Estimates, from a fitted model

For each compound: ML-estimated thermal conductivity [W m⁻¹ K⁻¹]; ML-estimated volume per atom [Å³ per atom]; ML-estimated shear modulus [GPa]
Gd₃ONS₂: 2.15 19.60 44.9
K₂SiTeSe₆ (R3, rhombohedral): 0.57 29.7 9.1
MnSb4S7: 1.20 23.3 17.8
scandium digermanate: 7.2 12.13 66
CsSrV₀.₁₅F₂.₈₅ (Pm3̄m, cubic): 1.09 21.2 20.4
CsAg₅S₃: 0.228 23.0 13.1
BaP₃Cu₇.₂Au₀.₈ (P2₁/m, monoclinic): 14.6 15.73 38.6
Sr₀.₉₁Ni₀.₀₉S: 2.41 26.2 31.9
PrSbS2O: 1.71 21.5 29.5
Pnma BaSc2Se4: 1.52 25.7 31.5
CdFeSn: 8.7 18.80 32.8
AgTa0.53P0.47O3: 1.37 12.72 35.8
AgRu₃Br₁₀: 0.74 26.3 9.6
Y3TaTe4S3: 0.95 26.4 23.9
SiCrO3: 4.89 10.88 63
Ag₈SiO₆: 1.07 14.69 16.5
Zr₀.₅Os₀.₅CoSb: 3.70 17.03 68
Rb₃NbTe₄: 0.75 42.2 5.5
Cs₃La₂F₉: 1.24 20.7 13.9
Zn0.986Sb0.2486Te0.755As0.0104: 4.48 27.9 24.7
Cd₀.₃Eu₀.₇F₂: 2.13 15.19 30.9
iodine(III) oxide: 1.93 18.17 17.4
AgMnP: 2.04 16.12 40.8
Ca₁.₀₀₈Mg₀.₉₈₄Fe₀.₀₀₄₉Co₀.₀₀₀₁Mn₀.₀₀₃C₂O₆: 5.7 10.59 47.1